Estimates, from a fitted model

# ML-estimated volume per atom [Å³]; ML-estimated heat of formation [eV/atom]
Mg-Pd-Rh compound MgPdRh 15.03 -0.42
HgC2H3N4O 11.74 0.00
barium lead germanide Ba11Pb3Ge8 34.5 -0.65
potassium copper arsenide K2CuAs 28.0 -0.41
N12H6F3OS0.2Mo0.8 11.00 -0.21
Cs4TeI6 49.2 -1.29
BiBaRb3As4O14 17.29 -1.88
SrSb2Al2O7 16.13 -2.62
lanthanum yttrium copper oxide LaY5CuO10 13.56 -3.51
FeBr3N2 26.4 -0.26
TiBaOTe2 25.6 -1.96
C7H3Br2F2ClN3 14.50 -0.11
cobalt nickel titanium oxide Co0.3Ni0.7TiO3 10.21 -2.48
Be4Si2O9Li2 8.96 -3.04
Sr2DyIrS6 22.0 -1.67
Sr3Cr2Si2O13 13.30 -2.74
SrAlCuTe3 28.6 -0.94
SmH2C2 10.42 -0.42
CeSi2I2 30.3 -0.97
VBi2NCl14 27.5 -0.76
Ba6Se5O 33.2 -2.38
calcium yttrium sulfide CaY2S4 23.4 -2.40
calcium potassium bismuth sulfide CaKBiS3 26.6 -1.32
BrErMo2O8 15.63 -2.25